ML-r2SCAN meta-GGA gives the (201̄) face of Bi₂Ge₂S₇ (C2/m) (from the bulk band edges) an electron affinity of 4.48 eV.
ML-r2SCAN meta-GGA gives the (101̄0) face of Ba₅Ta₄O₁₅ (P3̄c1) (from the bulk band edges) an electron affinity of 1.58 eV.
ML-HSE06 hybrid DFT gives the (10-1) surface of MgSrCa2Se4 (P2/m) (from the bulk band edges) an electron affinity of 2.09 eV.
ML-HSE06 hybrid DFT gives the (001) surface of Ba3Tb2O5S (P4/mmm) (from the bulk band edges) (remark: 4f levels left out) an electron affinity of 1.81 eV.
ML-r2SCAN+rVV10 predicts that the (010) face of AgCd₂GaSe₂S₂ (Cm) (from the bulk band edges) has an electron affinity of 5.10 eV.
ML-r2SCAN meta-GGA gives the (100) face of terbium oxyhydroxide (P2₁/m) (from the bulk band edges) (remark: 4f levels left out) an electron affinity of 0.68 eV.
ML-HSE06 hybrid DFT predicts that the (101̄) face of YCrO₄F (P2₁/c) (from the bulk band edges) has an electron affinity of 5.09 eV.
ML-r2SCAN+rVV10 gives the (101̄) face of LiInBr₄ (P2₁/c) (from the bulk band edges) an electron affinity of 4.24 eV.
ML-r2SCAN meta-GGA gives the (110) face of Sr₂InTaO₆ (Fm3̄m) (from the bulk band edges) an electron affinity of 1.80 eV.
ML-HSE06 hybrid DFT predicts that the (11-20) surface of CdGaAsSe (R3m) (from the bulk band edges) has an electron affinity of 4.47 eV.
ML-r2SCAN meta-GGA gives the (111) surface of Li2MgSi (F-43m) (from the bulk band edges) an electron affinity of 2.35 eV.
ML-r2SCAN meta-GGA gives the (010) face of Mg₃BeO₄ (Pmn2₁) (from the bulk band edges) an electron affinity of 1.32 eV.
ML-HSE06 hybrid DFT gives the (112̄0) face of AlCr(BO₃)₂ (R3̄) (from the bulk band edges) an electron affinity of 3.52 eV.
ML-HSE06 hybrid DFT gives the (100) face of BaSrMnCoP₄O₁₄ (P1) (from the bulk band edges) an electron affinity of 4.02 eV.
ML-HSE06 hybrid DFT gives the (100) face of Sb₃N₄Br (P2/c) (from the bulk band edges) an electron affinity of 4.09 eV.
ML-r2SCAN+U gives the (001) face of A-phase vanadium dioxide (P4/ncc) (from the bulk band edges) an electron affinity of 4.63 eV.